Estimates, from a fitted model

# ML-estimated band gap E_g [electronvolts]; ML-estimated atomic volume Ω [Å^3]
Ca$_2$B$_5$ClO$_9$: 6.89, 11.24
Sn$_4$Tl$_4$Sb$_3$As$_3$S$_{22}$: 1.84, 25.5
SrNaH₃Pd: 2.18, 14.75
CeCaN$_2$: 1.95, 15.69
Zn$_2$Mn$_2$Sb$_4$O$_{19}$: 2.18, 13.40
Hg$_2$SiSe$_4$: 1.61, 25.6
HfSr$_2$S$_4$: 1.98, 25.3
Ba$_2$As$_{1.5}$Sb$_{0.5}$S$_5$: 1.97, 27.4
Ag$_3$HgY$_3$SeS$_6$: 1.93, 22.5
ZrTi2Fe4H8O14: 1.73, 9.28
Zn0.16Cd0.5Se0.84S0.5: 1.85, 22.6
Sm₂SnS₅: 1.55, 21.1
Ba$_{1.724}$H$_{2.447}$Cl$_{0.75}$I$_{0.25}$: 3.16, 22.0
Eu$_{0.92}$Ba$_{0.08}$La$_2$S$_4$: 1.75, 24.4
Au$_4$Si$_7$S$_{16}$: 2.46, 23.0
ordered AgInTe$_{1.5}$S$_{0.5}$ [C2, monoclinic]: 1.15, 30.3
Ge$_2$Tb$_2$Te$_4$Se [R-3m, rhombohedral]: 0.58, 28.3
HHoO$_2$: 5.58, 10.92
Cs$_{0.03}$Tl$_{0.97}$NaSe: 1.47, 27.9
Pr(AlS₂)₃: 2.89, 21.0
CdSbS$_{1.6}$Se$_{0.4}$Br: 2.03, 25.1
Si$_{0.13}$Ge$_{0.87}$: 0.83, 22.3
InPrBa$_2$Te$_5$: 1.36, 36.1
Ag$_3$Na$_2$Sb$_3$S$_7$: 1.87, 23.1
CsCl$_3$: 3.43, 32.5
SmLiSiS$_4$ [Ama2, orthorhombic]: 3.37, 21.3
Ag$_4$CsSbSe$_4$: 1.50, 26.7
Al0.49In0.51As: 1.54, 25.0
LiSb(PSe₃)₂: 1.74, 24.9
TeTl2Se: 0.47, 30.3
Cs0.6Li0.4Ca2Ta3O10: 4.00, 13.76
Ba3Ge(SbSe4)2: 1.11, 30.1